Estimates, from a fitted model

For each compound: ML-estimated formation enthalpy [eV/at.]; ML-estimated bulk modulus K [GPa]; ML-estimated atomic volume [Å³]; ML-estimated highest phonon frequency [THz]
SiH<sub>4</sub>TcBr = -0.24 17.3 14.06 64
CrLi<sub>3</sub>BrO<sub>4</sub> = -2.00 38.1 13.78 28
Ni<sub>17</sub>Sn<sub>4</sub> = -0.17 177 12.28 8.0
Ho<sub>2</sub>Te<sub>2</sub>O<sub>7</sub> = -2.47 88 14.68 22
ZnGeCl<sub>6</sub> = -1.18 13.0 26.9 11
Al2CO4F2 = -2.98 102 9.81 45
Tl<sub>2</sub>NiI<sub>4</sub> = -0.49 15.2 35.7 5.6
Ba<sub>3</sub>P<sub>2</sub> = -1.18 34.4 34.8 7.0
Ba<sub>0.89</sub>P<sub>12</sub>Ir<sub>3.88</sub>Rh<sub>0.12</sub> = -0.76 165 16.37 15
Y2Se3 = -2.14 55 27.8 6.7
BiBrO<sub>3</sub>Si = -2.06 52 17.00 30
Hf<sub>5</sub>B<sub>3</sub> = -0.64 171 15.04 19
Eu<sub>2</sub>Pb<sub>2</sub>O<sub>7</sub> = -2.19 160 14.12 19
ScCo<sub>3</sub>As<sub>4</sub> = -0.56 129 14.88 9.3
Mn<sub>2</sub>PHO<sub>5</sub> (#14) = -2.21 82 11.13 69
Sn<sub>3</sub>O<sub>7</sub> = -1.89 206 11.84 24
AlO0.05N0.95 = -1.70 209 10.40 23
TlIF<sub>2</sub> (#62) = -1.39 22.5 23.4 11
KBBr<sub>4</sub> = -1.16 9.7 31.5 19
V0.009Zn0.61Fe1.94Co0.441O4 = -1.71 180 10.60 20
MgTi<sub>2</sub>Cd<sub>2</sub>O<sub>7</sub> = -2.64 160 11.50 22
YGe<sub>2</sub> = -0.66 76 20.6 7.2
NiAg (Pm-3m) = 0.16 135 13.91 7.0
AgBi2Te3I (F-43m) = -0.24 32.0 33.0 4.2